Properties predicted by machine learning for known or invented materials

We ran ML-r2SCAN with HSE06's shift on amorphous SnSiTe (atomic ratio Sn:Si:Te = 13:66:21) (remark: a learned potential made the glass; this method failed a lab check) and found that its predicted Tauc gap energy ET is 0.74 eV.

When amorphous Ta–Si–Al–O (16.4 at.% Ta, 13 at.% Si, 1.5 at.% Al and 69.1 at.% O) is calculated with ML-HSE06 (remark: a learned potential made the glass), the predicted Eg (with band tails) is 4.94 eV.

When Ac₂InLiS₅ (space group Cmc2₁) (temperature: 300) is calculated with ML-r2SCAN, the direction-averaged phonon thermal conductivity of the isotopically pure crystal at 300 K from the Boltzmann transport equation with r2SCAN is 1.60 W/(m·K).

When Ga incorporated on the Ta sublattice (Ga_Ta) in O₄TaY (space group C2/c) is calculated with ML-DD-RSH-CAM (remark: further charges may be stable), the E(0/−1) - E_VBM is 1.98 eV.

We ran an ML model of a dielectric-dependent hybrid + SOC on the interface of Ba₀.₅Sr₀.₅HfO₃ with SrZrO₃ (substrate: Ca₀.₅Pb₀.₅Zr₀.₅Sn₀.₅O₃(001)) (remark: this method failed a lab check) and found that its valence band offset Ev(Ba₀.₅Sr₀.₅HfO₃) − Ev(SrZrO₃) is 0.03 eV.

When the (110) surface of GaMo₆Te₈ (space group P1) is calculated with ML-RPBE, the RPBE ΔE_ads(*H) is 0.20 eV.

When the (112) surface of CrEr₂Ge₃ (space group Fmmm) is calculated with ML-r2SCAN+rVV10, the work function Φ is 4.07 eV.

We ran ML-r2SCAN+rVV10 on 1L BiOBr on a Pd(100) electrode and found that its energy per unit area to separate the interface into unrelaxed slabs is 0.80 J/m2.

We ran ML-r2SCAN on BaMgNd₂O₅ (space group I4/mcm) (remark: without LO-TO splitting) and found that its maximum zone-center phonon frequency (no LO-TO splitting) is 695 cm-1.

When Al₃CaLaO₇ (space group C2/m) is calculated with ML-r2SCAN, the ΔEf is -3.43 eV per atom.

When V_In migration in Ge₂In₅Te₂ (space group Cmce) (path: the easiest) is calculated with ML-r2SCAN on a learned potential's paths, the migration energy ΔEm is 0.49 eV.

We ran ML-HSE06 on FeIn₂LiO₂₆Rh₈Y₆ (space group R3) and found that its ε∞ is 5.68.

We ran ML-r2SCAN on a neutral Ag monovacancy (V_Ag) in Ag₃Th₅ (space group P6₃/mcm) (Ag-rich limit) and found that its formation energy E_f is 1.24 eV.

When CoFe₄Te₄ (space group I4) is calculated with ML-PBEsol + SOC, the ρ(300 K) is 93 uOhm cm.

When the (010) surface of BaK₂P₂Zn (space group Pmc2₁) is calculated with ML-r2SCAN+rVV10, the E_surf is 0.40 J/m2.

When amorphous CoCrSiP (atomic ratio Co:Cr:Si:P = 38:11:10:41) is calculated with ML-r2SCAN (remark: a learned potential made the glass), the gravimetric density is 5.90 g/cm³.

We ran ML-HSE06 on amorphous La53Ta24As23 oxide (remark: a learned potential made the glass) and found that its predicted Eg (with band tails) is 5.05 eV.

We ran ML-r2SCAN on Ag₈AlIn₂ (space group I2₁3) and found that its ρ(300 K) is 11.2 uOhm cm.

We ran ML-r2SCAN on F₆RaRu (space group R3̄m) (remark: without LO-TO splitting) and found that its maximum zone-center phonon frequency (no LO-TO splitting) is 611 cm-1.

We ran ML-HSEsol on Rb2Te2 (space group Pbam) and found that its ε∞ is 5.00.

When Mg solute in Ag at 450 K is calculated with ML-r2SCAN, the grain boundary segregation free energy is -0.15 eV.

When HfMo2 on InAlAs2(001) is calculated with ML-r2SCAN with HSE06 band edges (remark: this method failed a lab check), the ΦBn is 0.51 eV.

When Ba₂HfO₄ (space group P4₂/ncm) is calculated with ML-r2SCAN0, the ε∞ is 3.69.

When Pd₄Pt₉Zr₂ (space group P6₃/mcm) is calculated with ML-r2SCAN, the K0 is 223 GPa.